Surrogate-model predictions

{"formula": "P63/m Nb3Te4(10-10) on Fm-3m KH(100)", "xc": "surrogate r2SCAN+rVV10", "remark": "this method failed a lab check: work of separation", "work per unit area to separate the interface into two free surfaces [J/m^2]": 0.85}